Estimates for ideal, clean interfaces

ML-r²SCAN+rVV10 predicts that cubic VIr3(110) deposited on rhombohedral NaScO2(10-14) (remark: this method failed a lab check: work of separation) has an interface separation energy of 1.1 J/m^2. ML-r²SCAN+rVV10 gives hexagonal Ti2GaN(0001) deposited on cubic PtAl(100) an interface separation energy of 4.1 J/m^2. ML-r²SCAN+rVV10 gives Pm-3m ScAl3(100) on Fd-3m LaMg2(100) an interface separation energy of 2 J/m^2. ML-r²SCAN+rVV10 gives cobalt(0001)/orthorhombic perovskite-structured sodium tantalate (010) (remark: this method failed a lab check: a work of adhesion's change between two substrates) a work of interfacial separation per unit area of 0.6 J/m^2. ML-r²SCAN+rVV10 predicts that Pm-3m TbZn(110) on P4mm BaTiO3(210) (remark: this method failed a lab check: work of separation) has an interface separation energy of 2.2 J/m^2. ML-r²SCAN+rVV10 predicts that Pm-3m HfIr3(110) on I-42d MgGeAs2(100) (remark: this method failed a lab check: work of separation) has an interface separation energy of 3.4 J/m^2. ML-r²SCAN+rVV10 gives cubic cobalt aluminide (100) deposited on hexagonal Nb3S4(10-10) an interface separation energy of 2.9 J/m^2. ML-r²SCAN+rVV10 predicts that tetragonal titanium aluminide (101) deposited on cubic scandium monosulfide (100) has an interface separation energy of 1.6 J/m^2. ML-r²SCAN+rVV10 gives orthorhombic molybdenum digermanide (001) deposited on orthorhombic AlInN2(110) [wurtzite (10-10)] (remark: this method failed a lab check: work of separation) an interface separation energy of 2.1 J/m^2. ML-r²SCAN+rVV10 gives orthorhombic SRO(010) deposited on tetragonal zirconium dihydride (101) an interface separation energy of 3.8 J/m^2. ML-r²SCAN+rVV10 gives rhombohedral arsenic(0001) deposited on cubic barium oxide (100) (remark: this method failed a lab check: work of separation) an interface separation energy of 0.3 J/m^2. ML-r²SCAN+rVV10 gives tetragonal TaRu(101) deposited on cubic beryllium telluride (110) (remark: this method failed a lab check: work of separation) an interface separation energy of 1.7 J/m^2. ML-r²SCAN+rVV10 gives zinc(0001)/Si-terminated W5Si3-structured pentatungsten trisilicide (110) (remark: this method has passed no lab check, and failed one on pairs that react) a work of interfacial separation per unit area of 1.8 J/m^2. ML-r²SCAN+rVV10 predicts that Pm-3m TiTc(100) on Fm-3m ThN(111) has an interface separation energy of 4.5 J/m^2. ML-r²SCAN+rVV10 predicts that cubic Co2MnSi(111) deposited on rhombohedral MgAl2Se4(0001) (remark: this method failed a lab check: work of separation) has an interface separation energy of 0.8 J/m^2. ML-r²SCAN+rVV10 gives orthorhombic iron diarsenide (101) deposited on monoclinic gallium oxide (100) an interface separation energy of 0.8 J/m^2. ML-r²SCAN+rVV10 predicts that tetragonal niobium arsenide (001) deposited on hexagonal ScAl3C3(0001) (remark: this method failed a lab check: work of separation) has an interface separation energy of 2.5 J/m^2. ML-r²SCAN+rVV10 predicts that tetragonal Na2HgO2(001) deposited on rhombohedral sodium nitrate (10-11) has an interface separation energy of 0.3 J/m^2. ML-r²SCAN+rVV10 predicts that cubic ZrCoBi(100) deposited on orthorhombic ruthenium diarsenide (101) has an interface separation energy of 2.8 J/m^2. ML-r²SCAN+rVV10 predicts that hexagonal SrCuAs(10-10) deposited on tetragonal Sr2ZnN2(001) has an interface separation energy of 1 J/m^2. ML-r²SCAN+rVV10 gives cubic ZrRh3(110) deposited on hexagonal tantalum disulfide (0001) an interface separation energy of 2.3 J/m^2. ML-r²SCAN+rVV10 predicts that hexagonal molybdenum phosphide (10-10) deposited on tetragonal lutetium orthovanadate (110) (remark: this method failed a lab check: work of separation) has an interface separation energy of 0.6 J/m^2. ML-r²SCAN+rVV10 predicts that monoclinic gallium(III) selenide (010) deposited on trigonal magnesium bromide (0001) has an interface separation energy of 0.2 J/m^2. ML-r²SCAN+rVV10 gives orthorhombic platinum dioxide (010) deposited on cubic calcium telluride (100) an interface separation energy of 1.5 J/m^2. ML-r²SCAN+rVV10 gives I41/amd ScPO4(110) on C2/c CaAl4O7(110) an interface separation energy of 1.9 J/m^2. ML-r²SCAN+rVV10 gives hexagonal Pt2B(0001) deposited on cubic lithium(110) an interface separation energy of 2.9 J/m^2. ML-r²SCAN+rVV10 gives orthorhombic dinickel silicide (100) deposited on cubic aluminum phosphide (111)A (remark: this method failed a lab check: work of separation) an interface separation energy of 2.8 J/m^2. ML-r²SCAN+rVV10 gives Ama2 Sr2SnS4(100) on Fm-3m ZrO2(110) an interface separation energy of 0.8 J/m^2. ML-r²SCAN+rVV10 predicts that cubic lithium zinc nitride (100) deposited on cubic aluminum arsenide (110) has an interface separation energy of 0.7 J/m^2. ML-r²SCAN+rVV10 predicts that cubic YbIn(111) deposited on cubic thallium chloride (110) (remark: this method failed a lab check: work of separation) has an interface separation energy of 0.9 J/m^2. ML-r²SCAN+rVV10 gives cubic thorium monotelluride (100) deposited on tetragonal Zr5Te4(110) an interface separation energy of 2.2 J/m^2. ML-r²SCAN+rVV10 predicts that tetragonal Hf2Ge(211) deposited on cubic copper(100) has an interface separation energy of 3.4 J/m^2.